| Compound | Space group | Theory | Remark | Highest-frequency Γ mode without LO–TO splitting [cm⁻¹] |
|---|---|---|---|---|
| monoclinic CoAlF5 | C2/m, monoclinic | ML-r2SCAN+U | without LO-TO splitting | 691 |